{"formula": "(01-12)-oriented AcMn2Cr4SiS11 surface", "sg": "No. 148", "case": "from the bulk band edges", "xc": "ML-DFT (r2SCAN)", "ionization energy [eV]": 5.5}
{"formula": "Ca2GeO4", "sg": "Pnma", "case": "(001) surface, from the bulk band edges", "xc": "ML-DFT (r2SCAN)", "ionization energy [eV]": 5.7}
{"formula": "(112)-oriented Mg2Be3SeS4 surface", "sg": "No. 119", "case": "from the bulk band edges", "xc": "ML-hybrid DFT (HSE06)", "ionization energy [eV]": 6.6}
{"formula": "(211)-oriented RbBa2VO5 surface", "sg": "No. 140", "case": "from the bulk band edges", "xc": "ML-DFT (r2SCAN)", "ionization energy [eV]": 3.2}
{"formula": "(0001)-oriented Ba2VCo3O7 surface", "sg": "No. 166", "case": "from the bulk band edges", "xc": "ML-r2SCAN+U", "ionization energy [eV]": 2.9}
{"formula": "(110)-oriented As4P7 surface", "sg": "No. 15", "case": "from the bulk band edges", "xc": "ML-hybrid DFT (HSE06)", "ionization energy [eV]": 5.4}
{"formula": "(011)-oriented BaSn2F6 surface", "sg": "No. 2", "case": "from the bulk band edges", "xc": "ML-r2SCAN+rVV10", "ionization energy [eV]": 6.2}
{"formula": "(001)-oriented CoCrF4 surface", "sg": "No. 140", "case": "from the bulk band edges", "xc": "ML-r2SCAN+U", "ionization energy [eV]": 5.8}
{"formula": "MgTa2O6", "sg": "P42/mnm", "case": "(100) surface, from the bulk band edges", "xc": "ML-hybrid DFT (HSE06)", "ionization energy [eV]": 9.0}
{"formula": "(001)-oriented Pb2TiTcO6 surface", "sg": "No. 12", "case": "from the bulk band edges", "xc": "ML-hybrid DFT (HSE06)", "ionization energy [eV]": 4.6}
{"formula": "(110)-oriented CdSiO3 surface", "sg": "No. 15", "case": "from the bulk band edges", "xc": "ML-r2SCAN+U", "ionization energy [eV]": 7.7}
{"formula": "MnGe3S8F48", "sg": "C2/m", "case": "(20-1) surface, from the bulk band edges", "xc": "ML-r2SCAN+rVV10", "ionization energy [eV]": 8.5}